Machine-learning estimates, not calculations

monoclinic hafnium oxide, N–Al complex (N_i–Al_Hf) / ML-estimated DFT-HSE06 (remark: shallow levels aren't counted) / (0/2−) level relative to the valence band maximum 3.07 eV
bixbyite indium oxide, interstitial W diffusion, q=+6 / estimated DFT-r2SCAN / migration barrier 1.8 eV
IGZO (InGaZnO4) (#10), Si–Na complex (Si_In–Na_In), alloy with ordered site occupancy / ML-estimated DFT-HSE06 (remark: shallow levels aren't counted) / (0/−) level relative to the valence band maximum 0.82 eV
alpha-quartz silica, H–Li complex (H_i–Li_Si) / ML-DFT-HSE06 (remark: shallow levels aren't counted) / (0/−) level relative to the valence band maximum 2.58 eV
boron nitride (BN) (#216), W–F complex (W_B–F_N) / ML-predicted DFT-HSE06 (remark: shallow levels aren't counted) / (−/2−) level relative to the valence band maximum 5.42 eV
gallium arsenide (GaAs), I–vacancy pair moving on the As sublattice, q=+3 / surrogate DFT-r2SCAN / migration barrier 2.69 eV
sinoite (disilicon dinitride oxide), Te–O complex (Te_N–O_N) / surrogate DFT-HSE06 / pair binding energy for O_N′ + Te_N′ -> (O_N–Te_N)′′ (> 0 is attractive) 1 eV
aluminum nitride (AlN), interstitial Fe diffusion, q=+3 / ML-estimated DFT-HSE06 / migration barrier 2.12 eV
alpha-alumina, Nb–Al complex (Nb_Al–Al_O) / ML-DFT-HSE06 / pair binding energy for Al_O^{•••••} + Nb_Al^{••} -> (Al_O–Nb_Al)^{•••••••} (> 0 is attractive) -2.37 eV
zinc-blende GaP (F-43m), C on Ga's site next to In on Ga's site / estimated DFT-HSE06 / pair binding energy for C_Ga^{•} + In_Ga^{×} -> (C_Ga–In_Ga)^{•} (> 0 is attractive) 0.18 eV
Ge (Fd-3m), Ru migration by the interstitial mechanism, diamond-cubic, charge +1 / ML-estimated DFT-r2SCAN / migration barrier 0.53 eV
2H-tungsten diselenide, vacancy–Ti complex (Va_Se–Ti_W) / ML-DFT-HSE06 / pair binding energy for n-type limit, EF = Ec (> 0 is attractive) -0.08 eV
ZrSiO4 (I41/amd), F on O's site next to Sn on Zr's site / ML-predicted DFT-HSE06 / pair binding energy for neutral pair from neutral constituents (> 0 is attractive) 1.31 eV
cuprite cuprous oxide, vanadium at an interstitial site next to substitutional Ca on the Cu site / ML-DFT-HSE06 (remark: shallow levels aren't counted) / (+/0) level relative to the valence band maximum 1.56 eV
rutile GeO2 (P42/mnm), C on O's site next to P on O's site / surrogate DFT-HSE06 (remark: shallow levels aren't counted) / (−/3−) level relative to the valence band maximum 3.68 eV
rhombohedral lanthanum aluminate (#167), Si–In complex (Si_Al–In_La) / ML-estimated DFT-HSE06 / pair binding energy for In_La^{•} + Si_Al^{•} -> (In_La–Si_Al)^{••} (> 0 is attractive) -0.04 eV